Machine-learning estimates, not calculations

compound, space group, case, method, remark, result
polar orthorhombic HfO2, -, Y on Hf's site next to interstitial F, estimated HSE06, shallow levels aren't counted, transition level above valence band (+1/0) 0.66 eV
wurtzite AlN, -, nearest-neighbor pair of a nickel interstitial and calcium replacing an aluminum atom, surrogate HSE06, -, stabilization energy of the pair in Ca_Al(-1) + Ni_i(0) → Ca_Al–Ni_i(-1) 0.34 eV
fluorite CeO2, -, "extra, interstitial Co atom next to interstitial H", estimated HSE06, -, defect-pair binding energy for Co_i(+1) + H_i(+1) → Co_i–H_i(+2) 0.26 eV
Si-I, -, O atom at an interstitial site beside interstitial Ni, ML-predicted HSE06, -, binding energy (positive if they attract) (Ni_i(0) + O_i(0) → Ni_i–O_i(0)) 0.36 eV
diamond (C), -, "Be atom at an interstitial site next to an extra, interstitial H atom", surrogate HSE06, shallow levels aren't counted, transition level above valence band (+1/0) 2.42 eV
quartz-type GeO2, -, Ti_Ge-H_i complex, ML-estimated HSE06, -, binding energy (positive if they attract) (Ti_Ge(0) + H_i(-1) → Ti_Ge–H_i(-1)) 0.59 eV
α-Al2O3, -, Ta in place of one Al atom paired with an O atom at an interstitial site, estimated HSE06, -, binding energy (positive if they attract) (Ta_Al(0) + O_i(-2) → Ta_Al–O_i(-2)) 1.16 eV
α-quartz SiO2, -, Ga atom occupying a Si site paired with substitutional Sn on the Si sublattice, ML-HSE06, -, binding energy for Ga_Si(-1) + Sn_Si(0) → Ga_Si–Sn_Si(-1) -0.05 eV
In2O3, Ia-3, "W interstitial carrying total charge +6, bixbyite", ML-predicted r2SCAN, -, migration barrier 1.78 eV
zinc-blende BAs, -, nearest-neighbor pair of Nb substituting for B and N substituting for As, ML-HSE06, -, binding energy (positive if they attract) (Fermi level at the conduction band's bottom) 1.61 eV
bulk 2H-MoS2, -, -1 state of interstitially diffusing Cl, surrogate r2SCAN, -, migration barrier 0.93 eV
zinc-blende ZnS, -, "nearest-neighbor pair of an extra, interstitial Li atom and Ga on the S site", ML-estimated HSE06, shallow levels aren't counted, ε(+1/0) − E_V 1.14 eV
4H-SiC, -, Ga_C-Mg_Si complex, estimated HSE06, -, binding energy associated with Ga_C(0) + Mg_Si(-1) → Ga_C–Mg_Si(-1) 1.44 eV
ZrSiO4, I41/amd, Y at a site normally held by Zr in the first coordination shell of Cl occupying one O site, estimated HSE06, shallow levels aren't counted, location of ε(0/-2) above the valence band edge 5.96 eV
beta-Ga2O3, C2/m, nearest-neighbor pair of Ag at a Ga site and Ag at a Ga site, ML-predicted HSE06, shallow levels aren't counted, charge transition level (+1/0) below the conduction band minimum 3.57 eV
m-ZrO2, -, "extra, interstitial Ni atom beside a vacancy on the O site", surrogate HSE06, -, energy gain upon v_O(+2) + Ni_i(+1) → v_O–Ni_i(+3) 0.08 eV
zinc-blende GaSb, F-43m, substitutional Ba on the Ga site as a nearest neighbour of substitutional Cl on the Sb site, surrogate HSE06, -, neutral complex dissociation energy 1.63 eV
"Hf0.5Zr0.5O2 in hafnia's polar orthorhombic form, with Hf and Zr in alternate (001) planes", -, nearest-neighbor pair of Se at an O site and In at a Zr site, estimated HSE06, shallow levels aren't counted, thermodynamic charge transition level (+3/+1) from the valence band 1.41 eV
fluorite CaF2, -, "boron in place of one calcium atom paired with an extra, interstitial carbon atom", ML-estimated HSE06, shallow levels aren't counted, ε(-2/-3) − E_V 9.3 eV
zinc-blende GaAs, F-43m, zirconium at a gallium site next to a vacancy on the gallium site, surrogate HSE06, shallow levels aren't counted, CBM-referenced depth of ε(-1/-2) 0.9 eV
ZnTe, F-43m, "As on the Te site paired with a Te vacancy in the +1 charge state, zinc-blende", estimated r2SCAN, -, migration enthalpy 1.58 eV
2H-WSe2, -, nearest-neighbor pair of Re on the W site and a Mo atom occupying a W site, ML-predicted HSE06, -, binding energy (positive if they attract) (between neutral defects) -0.12 eV
zincite (ZnO), -, Cl at a site normally held by O paired with an extra C atom between lattice sites at nearest-neighbour distance, ML-predicted HSE06, -, defect-pair binding energy for Cl_O(+1) + C_i(0) → Cl_O–C_i(+1) -0.19 eV
rhombohedral perovskite LaAlO3, -, nearest-neighbour configuration of Sn substituting for Al and Sn on the Al sublattice, estimated HSE06, -, binding energy of the +2 complex -0.14 eV
rutile TiO2, -, complex of a vacant O site and substitutional O on the Ti site at nearest-neighbour separation, ML-predicted HSE06, -, Fermi-level-dependent binding energy at the host's own trapped hole's level 0.79 eV
wurtzite GaN, -, complex of Fe on the Ga site and a K atom at an interstitial site, ML-HSE06, -, binding energy (attraction positive) for Fe_Ga(0) + K_i(+1) → Fe_Ga–K_i(+1) 0.11 eV
zinc-blende SiGe, F-43m, "As on Ge's site next to vanadium (V, which isn't a vacancy) on Si's site, an ordered alloy", ML-estimated DFT-HSE06, shallow levels aren't counted, ε(+1/0) − E_v 0.18 eV
YOF, R-3m, "Zr migration by the interstitial mechanism, rhombohedral, charge +1", ML-predicted r2SCAN, -, activation energy for migration 1.86 eV